- Mg2ZnSeTe2 (space group Cmc21), interstitial Be: ML-r²SCAN+rVV10, against HSE06's band edges deepest defect transition level, from the nearer of the VBM and CBM 1.06 eV
- MoO3 (space group Pnma), Ta on Mo's site: ML-r²SCAN, against HSE06's band edges deepest defect transition level, from the nearer of the VBM and CBM 1.37 eV
- As4 Mg1 Sn2 Zn1 (space group I4̄), Cr on the Sn site: ML-r²SCAN+rVV10, against HSE06's band edges deepest defect transition level, from the nearer of the VBM and CBM 0.329 eV
- Ag2 O10 Pb2 Te2 Ti1 (space group P2₁2₁2₁), Li interstitial defect: ML-r²SCAN, against HSE06's band edges deepest defect transition level, from the nearer of the VBM and CBM 0.73 eV
- In1 P1 (space group F4̄3m), Ag on the In site: ML-r²SCAN, against HSE06's band edges deepest defect transition level, from the nearer of the VBM and CBM 0.58 eV
- O5 Ta2 (space group Fm3̄m), Zr on the Ta site: ML-r²SCAN, against HSE06's band edges deepest defect transition level, from the nearer of the VBM and CBM 1.08 eV
- O3 Sn1 Zr1 (space group R3̄), Cu on the Zr site: ML-r²SCAN+rVV10, against HSE06's band edges deepest defect transition level, from the nearer of the VBM and CBM 0.92 eV
- Ag2 Ge1 S1 Se2 (space group Cmc2₁), Zn interstitial defect: ML-r²SCAN+rVV10, against HSE06's band edges deepest defect transition level, from the nearer of the VBM and CBM 0.374 eV
- Sc2GeO5 (space group C2/c), Al on Ge's site: ML-r²SCAN, against HSE06's band edges deepest defect transition level, from the nearer of the VBM and CBM 1.24 eV
- Y3AlO6 (space group R-3), O vacancy: ML-r²SCAN, against HSE06's band edges deepest defect transition level, from the nearer of the VBM and CBM 2.73 eV
- Hf2 O6 Sn1 (space group Fddd), O vacancy: ML-r²SCAN, against HSE06's band edges deepest defect transition level, from the nearer of the VBM and CBM 1.94 eV
- Al2 Mg3 N4 (space group C2/c), O interstitial defect: ML-r²SCAN, against HSE06's band edges deepest defect transition level, from the nearer of the VBM and CBM 1.43 eV
- C1 Si2 (space group P4₃2₁2), Se on the C site: ML-r²SCAN, against HSE06's band edges deepest defect transition level, from the nearer of the VBM and CBM 0.400 eV
- Ba1 Hf4 O9 (space group P321), Y on the Hf site: ML-r²SCAN, against HSE06's band edges deepest defect transition level, from the nearer of the VBM and CBM 1.08 eV
- Al4 Se8 Si1 (space group C2/m), Na interstitial defect: ML-r²SCAN, against HSE06's band edges deepest defect transition level, from the nearer of the VBM and CBM 0.212 eV
- Cu2 S2 Se2 Si1 Zn1 (space group C2), Cr on the Cu site: ML-r²SCAN, against HSE06's band edges deepest defect transition level, from the nearer of the VBM and CBM 0.78 eV